Surrogate-model predictions

SrBi₂O₄ (100)/Te₂SO₇ (010) junction by ML-estimated r2SCAN+rVV10 → work of separation 0.14 J/m²
Pnma Pt2Ge3(001) on P42/nmc Nb4O5(101) by ML-estimated r2SCAN+rVV10 → work of separation 2.09 J/m²
NiGe (001)/MoC (10-10) junction by ML-estimated r2SCAN+rVV10 → work of separation 2.98 J/m²
ThN (111)/Ta (110) junction by ML-estimated r2SCAN+rVV10 → work of separation 3.38 J/m²
PdAs₂ (111)/TaSi₂ (0001) junction by ML-estimated r2SCAN+rVV10 → work of separation 2.81 J/m²
TiO (20-1)/TaP (101) junction by ML-estimated r2SCAN+rVV10 → work of separation 2.53 J/m²
Tc (10-11)/TaSi₂ (0001) junction by ML-estimated r2SCAN+rVV10 → work of separation 5.35 J/m²
Sr(001) on Ca-ended CaTiO3(010) (orthorhombic perovskite structure) by ML-estimated r2SCAN+rVV10 (remark: this method failed a lab check: a work of adhesion's change between two substrates) → work of separation 0.72 J/m²
Ta (100)/HfSiO₄ (110) junction by ML-estimated r2SCAN+rVV10 (remark: this method failed a lab check: work of separation) → work of separation 1.69 J/m²
Ni₂Si (100)/YPd₃ (100) junction by ML-estimated r2SCAN+rVV10 → work of separation 3.7 J/m²
Im-3m Li(110) on Fm-3m Fe3Si(111) by ML-estimated r2SCAN+rVV10 → work of separation 2.21 J/m²
CuAu (001)/ZnCr₂O₄ (100) junction by ML-estimated r2SCAN+rVV10 (remark: this method failed a lab check: work of separation) → work of separation 2.29 J/m²
Nb₅N₆ (10-12)/FePt (101) junction by ML-estimated r2SCAN+rVV10 → work of separation 2.07 J/m²
SrO (100)/Ca₄As₂O (001) junction by ML-estimated r2SCAN+rVV10 → work of separation 0.68 J/m²
P-3m1 CaMg2As2(10-11) on R-3m KErS2(10-14) by ML-estimated r2SCAN+rVV10 → work of separation 0.73 J/m²
Ibam SiS2(010) on I4/mmm Sr2TiO4(001) by ML-estimated r2SCAN+rVV10 → work of separation 0.3 J/m²